Rough figures, taken from calculations and perturbed at random

Within approximate HSE06, a nearest-neighbor pair of Ga at a Si site and B substituting for C in 4H-SiC [P63mc] is found to have a transition level above valence band (-1/-2) of 2.14 eV.